CaMn$_{5}$O$_{7}$ (space group Cmcm, orthorhombic) by ML-r2SCAN+U → predicted band-gap energy 0.48 eV